Surrogate-model predictions for possibly hypothetical materials (not first-principles results):

crystal  method  remark  contact angle [deg]
Re-terminated rhenium diboride-type ReB₂(0001) covered by CuAu(101)  ML-r2SCAN+rVV10  this method failed a lab check  0
Fe2P-type Pd₂Si(11−21) covered by Ni(111)  ML-r2SCAN+rVV10  this method failed a lab check  63
BaO-terminated cubic perovskite-type BaZrO₃(001) covered by CuAu(101)  ML-r2SCAN+rVV10  this method failed a lab check  115
Co2Si-type Ni₂Si(100) covered by Cr(110)  ML-r2SCAN+rVV10  this method failed a lab check  74
spinel-type MgGa₂O₄(001) covered by Sb(0001)  ML-r2SCAN+rVV10  this method failed a lab check  84
TiAl(101) on Pd2Si(0001) (Fe2P structure)  ML-r2SCAN+rVV10  this method failed a lab check  53
anti-CdI2-type Ta₂C(01−12) covered by Ru(0001)  ML-r2SCAN+rVV10  this method failed a lab check  68
Si₃N₄(10−10) (α-silicon nitride type) covered by Ta(110)  ML-r2SCAN+rVV10  this method failed a lab check  76
Ir(111) on Ti2N(101) (anti-rutile structure)  ML-r2SCAN+rVV10  this method failed a lab check  61
ζ-Fe2N-type Mo₂C(101) covered by Cu₃Au(111)  ML-r2SCAN+rVV10  this method failed a lab check  19
anti-CdI2-type Ta₂C(0001) covered by Ru(0001)  ML-r2SCAN+rVV10  this method failed a lab check  27
Cu(111) on Si-ended RuSi(111) (caesium chloride structure)  ML-r2SCAN+rVV10  this method failed a lab check  54
HfO₂(110) (polar orthorhombic hafnia type) covered by Zn(0001)  ML-r2SCAN+rVV10  this method failed a lab check  43
Si-terminated 312 MAX-type Ti₃SiC₂(0001) covered by Ir(001)  ML-r2SCAN+rVV10  this method failed a lab check  53
Cr(110) on BeAl2O4(100) (olivine structure)  ML-r2SCAN+rVV10  this method failed a lab check  114
FeSi-type RhSi(001) covered by Ti(0001)  ML-r2SCAN+rVV10  this method failed a lab check  34
HfO₂(101) (tetragonal zirconia type) covered by Re(0001)  ML-r2SCAN+rVV10  this method failed a lab check  121
Li-terminated γ-LiAlO2-type LiAlO₂(101) covered by Ti(0001)  ML-r2SCAN+rVV10  this method failed a lab check  108
X2 oxyorthosilicate-type Y₂SiO₅(001) covered by TiAl(101)  ML-r2SCAN+rVV10  this method failed a lab check  110
RuAl(110) on Al-ended Ti2AlN(0001) (211 MAX structure)  ML-r2SCAN+rVV10  this method failed a lab check  59
rock salt-type VC(110) covered by Ta(110)  ML-r2SCAN+rVV10  this method failed a lab check  17
Zr-terminated 211 MAX-type Zr₂SnC(0001) covered by Pb(001)  ML-r2SCAN+rVV10  this method failed a lab check  0
Re(0001) on PbF2(111) (fluorite structure)  ML-r2SCAN+rVV10  this method failed a lab check  136
Ca-terminated orthorhombic perovskite-type CaZrO₃(010) covered by Nb(110)  ML-r2SCAN+rVV10  this method failed a lab check  113